# Output of a DFT surrogate for possibly hypothetical materials

With ML-r²SCAN, we obtain for Cs4MgGaO8 in P-1, #2 a mean κ_lat at 300 K with no phonon–isotope scattering (r2SCAN phonon BTE) of 0.90 W/(m·K).
With ML-r2SCAN+rVV10, we obtain for CaMnGa4Se8 in C2, #5 (T = 300 K) a lattice thermal conductivity κ_pure of isotopically pure material of 1.48 W/(m·K).